Compound; Theory; Remark; n-type barrier height [eV]
monolayer ZrSe3 on Sc(0001); ML-r2SCAN+rVV10 with HSE06 band edges; this method failed a lab check; 0.04